Rough figures, taken from calculations and perturbed at random

m-HfO2, 1NN complex of F on the O sublattice with the Zr-on-Hf substitution; approximate HSE06; transition level above valence band (0/-1) 5.83 eV